# Properties predicted by machine learning for materials that may not exist (not simulated directly)

Crystal; Space group; Method; Remark; Result
LaAu10Co2; Fmmm; ML-r²SCAN; -; formation energy per atom -0.17 eV/atom
crystalline W3AlN4 on amorphous HfO2; -; ML-r²SCAN; a learned potential made the glass; ideal work of separation with unrelaxed surfaces 2.11 J/m^2
Ca(BI4)2; P42/m, No. 84; ML-r²SCAN; without LO-TO splitting; highest-frequency Γ mode without LO–TO splitting 561 cm⁻¹
UTe2O7; P-1, No. 2; ML-r2SCAN+rVV10; -; effective mass of a hole (m*_h) 2.81 m_0